Within ML-r2SCAN, Be7MgO8 (P3m1, no. 156) (at 300 K) is found to have a lattice thermal conductivity κ_pure of isotopically pure material of 60 W m-1 K-1.
Within ML-r2SCAN+rVV10, Ru6Se2S5O5 (Pmn21, no. 31) is found to have an average lattice thermal conductivity κ_L at 300 K without isotope scattering (Boltzmann transport equation, r2SCAN) of 20.1 W m-1 K-1.
Ir2TmYO7 (P-1, no. 2) (at 300 K) was studied in ML-r2SCAN, where its lattice thermal conductivity κ_pure of isotopically pure material equals 5.0 W m-1 K-1.
Ru2ZnSr6O12 (C2/m, no. 12) (at 300 K) was studied in ML-r2SCAN, where its lattice thermal conductivity κ_pure of isotopically pure material equals 2.75 W m-1 K-1.
AlAgGeTe4 (I-4, no. 82) was studied in ML-r2SCAN+rVV10, where its average lattice thermal conductivity κ_L at 300 K without isotope scattering (Boltzmann transport equation, r2SCAN) equals 2.41 W m-1 K-1.
BeGe4As2S14 (P42/mnm, no. 136) (temperature: 300) was studied in ML-r2SCAN, where its average lattice thermal conductivity κ_L at 300 K without isotope scattering (Boltzmann transport equation, r2SCAN) equals 1.49 W m-1 K-1.
Within ML-r2SCAN+rVV10, ordered Mo0.5W0.5Se0.5S1.5 (P4/nmm, no. 129) (at 300 K) is found to have a lattice thermal conductivity κ_pure of isotopically pure material of 81 W m-1 K-1.
Within ML-r2SCAN+rVV10, Ba8AgP5 (P21/m) is found to have an average lattice thermal conductivity κ_L at 300 K without isotope scattering (Boltzmann transport equation, r2SCAN) of 0.87 W m-1 K-1.
SrAs2O6 (P63/mcm, no. 193) (temperature: 300) was studied in ML-r2SCAN, where its average lattice thermal conductivity κ_L at 300 K without isotope scattering (Boltzmann transport equation, r2SCAN) equals 16.0 W m-1 K-1.
CsRbVSe3 (C2/m) was studied in ML-r2SCAN+rVV10, where its average lattice thermal conductivity κ_L at 300 K without isotope scattering (Boltzmann transport equation, r2SCAN) equals 0.51 W m-1 K-1.
CoK2O3 (Cmce, no. 64) (at 300 K) was studied in ML-r2SCAN+U, where its lattice thermal conductivity κ_pure of isotopically pure material equals 1.74 W m-1 K-1.
Within ML-r2SCAN, cubic perovskite barium lithium fluoride (at 300 K) is found to have a lattice thermal conductivity κ_pure of isotopically pure material of 3.8 W m-1 K-1.
HfMg2S4 (C2/m, no. 12) was studied in ML-r2SCAN, where its average lattice thermal conductivity κ_L at 300 K without isotope scattering (Boltzmann transport equation, r2SCAN) equals 4.2 W m-1 K-1.
Ba2ThS4 (Pbam) was studied in ML-r2SCAN+rVV10, where its average lattice thermal conductivity κ_L at 300 K without isotope scattering (Boltzmann transport equation, r2SCAN) equals 3.5 W m-1 K-1.
CaFeSnSb2P6O24 (R3, no. 146) (at 300 K) was studied in ML-r2SCAN+U, where its lattice thermal conductivity κ_pure of isotopically pure material equals 1.62 W m-1 K-1.
CuGaCo4S8 (F-43m) (at 300 K) was studied in ML-r2SCAN, where its lattice thermal conductivity κ_pure of isotopically pure material equals 21.1 W m-1 K-1.